Estimates, from a fitted model

Columns: ML-estimated lattice constant a [nm]; ML-estimated incompressibility [gigapascals]
CsFe2F5 (P4132) = 0.813, 53
tetragonal Na$_{5}$Co$_{3}$F$_{14}$ (P4/mnc) = 0.5616, 37.8
tetragonal Cu$_{2}$MnSnO$_{4}$ (I-42m) = 0.4745, 121
hexagonal CaZrSn (P-6m2) = 0.4379, 60
Na3LaTi2O7 (P63/m) = 0.722, 80
cubic Fe$_{2}$Ni(PbO$_{3}$)$_{3}$ (Pm-3m) = 0.4644, 146
hexagonal Pt$_{5}$Rh$_{2}$ (P6$_{3}$/mmc) = 0.3482, 268
tetragonal Mo$_{5}$Si$_{0.9}$B$_{2.1}$ (I4/mcm) = 0.6113, 280
rhombohedral ScZn$_{2}$O$_{3}$F (R-3c) = 0.4341, 135
rhombohedral Er$_{0.99}$Lu$_{0.01}$ZnGaO$_{4}$ (R-3m) = 0.3547, 159
trigonal LaBMoO$_{5}$ (P3$_{1}$) = 0.682, 134
cubic FeOs (Pm-3m) = 0.2724, 300
KYbI4 (P-6) = 0.972, 13.0
cubic HfVTaRu (Pm-3m) = 0.3674, 189
tetragonal CsMn$_{3}$O$_{2}$NH$_{2}$ (P-42$_{1}$m) = 0.5690, 44.5
Pt0.95Sb0.05 (Fm-3m) = 0.5426, 270